According to ML-r2SCAN meta-GGA, PO2F in Cc, monoclinic has a mean electron effective mass of 0.6 m_e.

According to ML-r2SCAN meta-GGA, RaWO4 in I41/a has a mean electron effective mass of 1.9 m_e.

According to ML-r2SCAN+U, Ca2Ti3O8 in C2/m, monoclinic has a mean electron effective mass of 2.4 m_e.

At the ML-r2SCAN+rVV10 level, Sr4OI6 in I213 shows a mean electron effective mass of 0.8 m_e.

At the ML-r2SCAN meta-GGA level, NdBe2BN3H in P-62c, hexagonal shows a mean electron effective mass of 0.7 m_e.

At the ML-r2SCAN+rVV10 level, C18Li15NO4 in P-1, triclinic shows a mean electron effective mass of 2.1 m_e.

At the ML-r2SCAN+rVV10 level, C15H16O3S in Pc, monoclinic shows a mean electron effective mass of 7 m_e.

According to ML-r2SCAN meta-GGA, ScBiO4 in C2/c, monoclinic has a mean electron effective mass of 0.4 m_e.